- RuTl3Zr2La6K9O24 [No. 4]: ML-DFT-r2SCAN maximum phonon frequency 651 cm-1